Estimates from a network trained on simulations for real and hypothetical materials (not first-principles results).

With an ML model of a dielectric-dependent hybrid + SOC, we obtain for BaSnO3/LaYO3 on SrZr0.5Hf0.5O3(001) (remark: this method failed a lab check) a conduction-band edge of LaYO3 above that of BaSnO3 of 3.95 eV.
Calculations on a β-(In0.25Ga0.75)2O3/β-Al0.75In0.5Ga0.75O3 heterostructure, (010) orientation, at the in-plane lattice constant of β-Al0.75In0.25GaO3 with an ML model of a dielectric-dependent hybrid + SOC (remark: this method failed a lab check) yield a conduction-band edge of β-Al0.75In0.5Ga0.75O3 above that of β-In0.5Ga1.5O3 of 0.46 eV.
With an ML model of a dielectric-dependent hybrid + SOC, we obtain for a lead hafnate/SrZr0.75Hf0.25O3 heterostructure, (001) orientation, at the in-plane lattice constant of BaSnO3 (remark: this method failed a lab check) a conduction-band edge of SrZr0.75Hf0.25O3 above that of PbHfO3 of 1.36 eV.
Calculations on a lanthanum scandate/Sr0.5Pb0.5Zr0.25Sn0.75O3 heterostructure, (001) orientation, at the in-plane lattice constant of LaGa0.25Sc0.75O3 with an ML model of a dielectric-dependent hybrid + SOC (remark: this method failed a lab check) yield a conduction-band edge of Sr0.5Pb0.5Zr0.25Sn0.75O3 above that of LaScO3 of -1.44 eV.
Calculations on a Ba0.5Pb0.5TiO3/lead metastannate heterostructure, (001) orientation, at the in-plane lattice constant of PbSnO3 with an ML model of a dielectric-dependent hybrid + SOC (remark: this method failed a lab check) yield a conduction-band edge of PbSnO3 above that of Ba0.5Pb0.5TiO3 of 0.29 eV.
With an ML model of a dielectric-dependent hybrid + SOC, we obtain for La0.5Bi0.5ScO3/KTaO3 on BaSnO3(001) (remark: this method failed a lab check) a conduction-band edge of KTaO3 above that of La0.5Bi0.5ScO3 of -0.91 eV.
Calculations on β-Al1.5Ga0.5O3/β-Ga2O3 on β-Al0.25Ga1.75O3(010) with an ML model of a dielectric-dependent hybrid + SOC (remark: this method failed a lab check) yield a conduction-band edge of β-Ga2O3 above that of β-Al1.5Ga0.5O3 of -1.49 eV.
With an ML model of a dielectric-dependent hybrid + SOC, we obtain for a β-Al0.75In0.5Ga0.75O3/β-Al1.5In0.25Ga0.25O3 heterostructure, (001) orientation, at the in-plane lattice constant of β-AlIn0.5Ga0.5O3 (remark: this method failed a lab check) a conduction-band edge of β-Al1.5In0.25Ga0.25O3 above that of β-Al0.75In0.5Ga0.75O3 of 0.76 eV.
With an ML model of a dielectric-dependent hybrid + SOC, we obtain for a sodium antimonate/Ba0.5Sr0.5TiO3 heterostructure, (001) orientation, at the in-plane lattice constant of LaGaO3 (remark: this method failed a lab check) a conduction-band edge of Ba0.5Sr0.5TiO3 above that of NaSbO3 of 1.07 eV.
Calculations on a β-(Al0.375Ga0.625)2O3/β-Al1.25In0.25Ga0.5O3 heterostructure, (010) orientation, at the in-plane lattice constant of β-Al0.25Ga1.75O3 with an ML model of a dielectric-dependent hybrid + SOC (remark: this method failed a lab check) yield a conduction-band edge of β-Al1.25In0.25Ga0.5O3 above that of β-Al0.75Ga1.25O3 of -0.05 eV.
Calculations on β-Ga2O3/β-AlGaO3 on β-Al0.75In0.5Ga0.75O3(010) with an ML model of a dielectric-dependent hybrid + SOC (remark: this method failed a lab check) yield a conduction-band edge of β-AlGaO3 above that of β-Ga2O3 of 1.02 eV.
Calculations on a NaTa0.25Nb0.75O3/barium titanate heterostructure, (001) orientation, at the in-plane lattice constant of K0.5Na0.5NbO3 with an ML model of a dielectric-dependent hybrid + SOC (remark: this method failed a lab check) yield a conduction-band edge of BaTiO3 above that of NaTa0.25Nb0.75O3 of 0.13 eV.